Estimates, from a fitted model

For each compound: ML-estimated direct gap [eV]; ML-estimated enthalpy of formation [eV/atom]
Cr2K2O3S 3.0 -1.92
Pmn21 ZnCu2TeS4 1.8 -0.38
BN0.97S0.03 5.8 -1.33
C2/c C3Cu2FH5N4O 3.2 -0.24
CrK4Se4 1.6 -1.16
BrSSc 3.3 -2.12
Cs0.9Na0.1O1.87 2.0 -1.00
Zn0.98Cu0.02O 2.8 -1.79